These calculated values have been blurred a little, so none is exact.

With approximate hybrid DFT (HSE06), the transition level below conduction band (+3/+2) for the complex formed by a N vacancy defect and Ge at the Al position in 2H-AlN is about 5.54 eV.
For a system consisting of the complex formed by P at the Si position and P at the Si position in zircon-type ZrSiO4, the approximate hybrid DFT (HSE06) transition level below conduction band (+2/0) is 0.9 eV.
Q: What is the approximate hybrid DFT (HSE06) transition level below conduction band (+1/0) for Ga on As's site next to Te on As's site in zinc-blende GaAs (F-43m)? A: 1.42 eV.
The table lists the approximate hybrid DFT (HSE06) transition level below conduction band (-1/-2) for the complex formed by Y at the Zr position and W at the Hf position in ordered Hf0.5Zr0.5O2 (Pc, an ordered alloy) as about 0.6 eV.
System: the complex formed by Y at the Zr position and Hf at the Zr position in monoclinic ZrO2 (P2_1/c); functional: approximate hybrid DFT (HSE06); transition level below conduction band (+1/0): 4.89 eV.
Here the transition level below conduction band (+1/0) for a substitutional Pd atom in diamond cubic Si is given by approximate hybrid DFT (HSE06) as about 0.71 eV.
Estimated transition level below conduction band (-1/-2) for the complex formed by a Ga-on-As antisite and Be at the Ga position in zinc blende GaAs (F-43m) (approximate hybrid DFT (HSE06)): 0.25 eV.
Based on approximate hybrid DFT (HSE06), the transition level below conduction band (-1/-2) for the complex formed by a Ga vacancy defect and N at the P position in 3C-GaP (remark: N_P–v_Ga can rearrange into a lower defect) is estimated at about 1.36 eV.
